compound & functional & remark & tensile modulus [GPa] \\
\hline
a-CaO-SiO$_2$-B$_2$O$_3$ (molar ratio 50.9:33.5:15.6) & ML-r2SCAN+rVV10 & a learned potential made the glass & 65 \\
a-Ge$_{37}$Si$_{36}$Ga$_{27}$ & ML-r2SCAN+rVV10 & a learned potential made the glass & 96 \\
a-In$_2$O$_3$-MgO-Al$_2$O$_3$ (molar ratio 41.4:49.6:9) & ML-r2SCAN+rVV10 & a learned potential made the glass & 116 \\
a-H$_{27}$Si$_{73}$ (mass density 2.019 g cm⁻³) & ML-r2SCAN+rVV10 & a learned potential made the glass & 75 \\
a-Al$_2$O$_3$-SiO$_2$-B$_2$O$_3$ (molar ratio 37:42.5:20.5) & ML-r2SCAN+rVV10 & a learned potential made the glass & 80 \\
a-C$_{48}$H$_{27}$Y$_{17}$O$_8$ (mass density 2.075 g cm⁻³) & ML-r2SCAN+rVV10 & a learned potential made the glass & 121 \\
amorphous Fe52Si17B19Ni12 & ML-r²SCAN & a learned potential made the glass; the modulus is about 15% above a fully relaxed glass's & 175 \\
a-SnO$_2$-In$_2$O$_3$-TiO$_2$ (molar ratio 71.5:11.7:16.8) & ML-r2SCAN+rVV10 & a learned potential made the glass & 124 \\
a-B$_{76}$W$_{24}$ & ML-r²SCAN & a learned potential made the glass; the modulus is about 15% above a fully relaxed glass's & 283 \\
a-Ta$_2$O$_5$-Al$_2$O$_3$-HfO$_2$-La$_2$O$_3$ (molar ratio 35.3:20.2:31.9:12.6) & ML-r2SCAN+rVV10 & a learned potential made the glass & 108 \\
a-BaO-Al$_2$O$_3$ (molar ratio 69.3:30.7) & ML-r2SCAN+rVV10 & a learned potential made the glass & 57 \\
a-Nb$_2$O$_5$-HfO$_2$-Ta$_2$O$_5$ (molar ratio 49.2:38.7:12.1) & ML-r2SCAN+rVV10 & a learned potential made the glass & 82 \\
Fe$_{62}$B$_{14}$Co$_{13}$Ta$_{11}$ metallic glass & ML-r²SCAN & a learned potential made the glass; the modulus is about 15% above a fully relaxed glass's & 166 \\
a-Al$_2$O$_3$-Y$_2$O$_3$ (molar ratio 59:41) & ML-r2SCAN+rVV10 & a learned potential made the glass & 124 \\
amorphous Hf42Fe32Mg26 oxide & ML-r2SCAN+rVV10 & a learned potential made the glass & 126 \\
amorphous Zn64Ga21Sn15 oxide & ML-r2SCAN+rVV10 & a learned potential made the glass & 104 \\